Surrogate-model predictions

We ran estimated r²SCAN+rVV10 on the cubic RuAl(111)/cubic Nb3Ge(111) interface and found that its separation work is 6.26 J m-2. We ran estimated r²SCAN+rVV10 on the fcc Rh(100)/orthorhombic K2PtS2(011) interface (remark: this method failed a lab check: work of separation) and found that its separation work is 1.4 J m-2. When the hexagonal Cd(0001)/cubic PtSn2(111) interface is calculated with estimated r²SCAN+rVV10, the separation work is 1 J m-2. We ran estimated r²SCAN+rVV10 on the tetragonal TiAl(110)/hexagonal PtSn(10-11) interface and found that its separation work is 3.08 J m-2. When the orthorhombic Mo2C(010)/orthorhombic BaI2(001) interface is calculated with estimated r²SCAN+rVV10 (remark: this method failed a lab check: work of separation), the separation work is 1.16 J m-2. We ran estimated r²SCAN+rVV10 on Fm-3m MgS(100) on I4/mmm Bi2O2Se(101) and found that its separation work is 0.39 J m-2. We ran estimated r²SCAN+rVV10 on the MAX-phase V2GaC(0001)/rhombohedral NaYS2(10-14) interface (remark: this method failed a lab check: work of separation) and found that its separation work is 1.63 J m-2. We ran estimated r²SCAN+rVV10 on the hexagonal CrSb(10-10)/cubic SrS(100) interface (remark: this method failed a lab check: work of separation) and found that its separation work is 0.32 J m-2. We ran estimated r²SCAN+rVV10 on V(110) deposited on YPO4(100) (zircon structure) (remark: this method failed a lab check: a work of adhesion's change between two substrates) and found that its ideal work of separation (W_sep) is 1.28 J m-2. When V(110) on BaF2(110) (fluorite structure) is calculated with estimated r²SCAN+rVV10 (remark: this method failed a lab check: a work of adhesion's change between two substrates), the ideal work of separation (W_sep) is 0.69 J m-2. When the cementite-type Cr3C(010)/tetragonal GeO2(110) interface is calculated with estimated r²SCAN+rVV10 (remark: this method failed a lab check: work of separation), the separation work is 3 J m-2. We ran estimated r²SCAN+rVV10 on P6/mmm BaAg5(0001) on Fm-3m Pt(110) and found that its separation work is 3.23 J m-2. When the cubic YH2(111)/tetragonal CoPt(001) interface is calculated with estimated r²SCAN+rVV10, the separation work is 2.95 J m-2. We ran estimated r²SCAN+rVV10 on the cubic DyH2(110)/A15 Cr3Si(110) interface and found that its separation work is 3.07 J m-2. When the tetragonal NbP(001)/B2 HoRh(110) interface is calculated with estimated r²SCAN+rVV10, the separation work is 3.5 J m-2. We ran estimated r²SCAN+rVV10 on F-43m CuI(110) on R-3 ZnTiO3(10-14) and found that its separation work is 0.42 J m-2. When the hexagonal Ru(0001)/cubic Mo3Si(111) interface is calculated with estimated r²SCAN+rVV10, the separation work is 4.99 J m-2. When the tetragonal MoO2(001)/c-BN(100) interface is calculated with estimated r²SCAN+rVV10 (remark: this method failed a lab check: work of separation), the separation work is 3.64 J m-2. We ran estimated r²SCAN+rVV10 on the cubic TiN(100)/trigonal Li2CeP2(0001) interface (remark: this method failed a lab check: work of separation) and found that its separation work is 0.78 J m-2. When the orthorhombic Y3TaO7(010)/cubic C(100) interface is calculated with estimated r²SCAN+rVV10, the separation work is 2.5 J m-2. When the L12 CuAu3(110)/cubic K2O(111) interface is calculated with estimated r²SCAN+rVV10 (remark: this method failed a lab check: work of separation), the separation work is 0.93 J m-2. When Fm-3m Ir(111) on I4/mmm WSi2(001) is calculated with estimated r²SCAN+rVV10, the separation work is 4.77 J m-2. When the tetragonal Ni3P(110)/tetragonal Zr2Ni(101) interface is calculated with estimated r²SCAN+rVV10, the separation work is 3.73 J m-2. We ran estimated r²SCAN+rVV10 on the cubic PtAl(110)/cubic PbS(110) interface (remark: this method failed a lab check: work of separation) and found that its separation work is 1.35 J m-2.